Cu3Hf on amorphous ZrO2 by ML-DFT (r2SCAN) (remark: a learned potential made the glass; this method failed a lab check) => effective work function 3.87 eV
Al$_2$O$_3$–Ga$_3$Ag interface by ML-DFT (r2SCAN) (remark: a learned potential made the glass; this method failed a lab check) => effective work function 3.90 eV
SiO$_2$–LuPt interface by ML-DFT (r2SCAN) (remark: a learned potential made the glass; this method failed a lab check) => effective work function 3.51 eV
Al$_2$O$_3$–Mn$_3$Mg interface by ML-DFT (r2SCAN) (remark: a learned potential made the glass; this method failed a lab check) => effective work function 3.46 eV